crystal  functional  V_CPD [eV]
cubic ZrRu(100) with an orthorhombic ScSi(001) overlayer  ML-r2SCAN+rVV10  -0.51
hexagonal TiB2(10-11) with a tetragonal Ti5Si4(001) overlayer  ML-r2SCAN+rVV10  -0.63
Fm-3m ScS(100) on Fm-3m ThGe(100)  ML-r2SCAN+rVV10  -1.12
tetragonal TaMoN(001) with a tetragonal MoO2(100) overlayer  ML-r2SCAN+rVV10  3.33
orthorhombic Ru5Si3(100) with a hexagonal WC(10-11) overlayer  ML-r2SCAN+rVV10  -0.31
hexagonal Ru(0001) with a L10 MnPt(110) overlayer  ML-r2SCAN+rVV10  -0.55
fcc Cu(111) with a tetragonal TiAl3(112) overlayer, fit 2  ML-r2SCAN+rVV10  -0.69
L12 ScRh3(100) with an orthorhombic V2B3(010) overlayer  ML-r2SCAN+rVV10  -0.79